# Output of a DFT surrogate for possibly hypothetical materials

amorphous Al43Si31Ta15Y11 oxide
functional: ML-r²SCAN
remark: a learned potential made the glass
estimated gap with tail states: 4.07 eV

Al3Ti8O24 in P-1
functional: ML-r2SCAN+U
shear modulus: 72 GPa

MnRh₃Ge₂ in P6₃/mmc
functional: ML-r²SCAN
bulk modulus: 182 GPa

LiAuSn in P6̄m2
functional: ML-r²SCAN
resistivity at 300 K: 18.7 μΩ cm

GePd9Pt10Rh4 in P-6m2, neutral Ge vacancy, Ge-rich
functional: ML-r²SCAN
formation energy: 2.01 eV

LaYZnAl in F4̄3m
functional: ML-r²SCAN
shear modulus: 34.2 GPa

glassy Al–Y–O–N (40.8 at.% Al, 2.6 at.% Y, 39.6 at.% O and 17 at.% N)
functional: ML-r2SCAN+rVV10
remark: a learned potential made the glass
density: 3.26 g/cm³

AgCuCdSiSe₄ in I4̄, fluorine at the selenium position
functional: ML-HSE
remark: further charges may be stable
transition level above valence band (+1/0): 1.36 eV

La₂MgCa₃P₄ in P4̄m2
functional: ML-r²SCAN
estimated band gap: 0.00 eV

2L-MnBr₂
functional: ML-r2SCAN+rVV10
remark: this method failed a lab check
work of separation: 0.195 J/m²

MoPtGe in Pnma, neutral Mo vacancy, Mo-rich
functional: ML-r²SCAN
formation energy: 0.27 eV

Ca3Ta on amorphous Al2O3
functional: ML-r²SCAN
remark: a learned potential made the glass
unrelaxed work of separation: 2.85 J/m²

HfC in Pnma, (001) surface
functional: ML-r²SCAN
work function: 3.80 eV

melt-quenched amorphous FeZrP (atomic ratio Fe:Zr:P = 51:29:20)
functional: ML-r²SCAN
remark: a learned potential made the glass
density: 6.76 g/cm³

SnP3N2O9F29 in P1
functional: ML-r2SCAN and r2SCAN+rVV10
electronic permittivity: 1.96

BaCa₂O₃ in Immm, interstitial hydrogen atom
functional: an ML model of the study of a defect (r2SCAN, against HSE06's band edges, with one trapped carrier's self-interaction removed)
remark: further charges may be stable
defect's formation energy in mid-gap, under the growth that favours it: 0.80 eV